Estimated by a model fitted to DFT

According to surrogate r2SCAN+rVV10, P63/mmc Tm(10-11) on Cmcm YGe(001) has a work of separation of 2.1 J/m².
At the surrogate r2SCAN+rVV10 level, orthorhombic ScAlN2(010) [wurtzite (10-10)] grown on rhombohedral barium hexafluorostannate (11-20) shows a work of separation of 1.7 J/m².